| formula | symmetry | theory | electronic part of the relative permittivity (ε$_{el}$) |
|---|---|---|---|
| Nd8BiCr7O24 | Pc | ML-HSE06 hybrid DFT | 5.01 |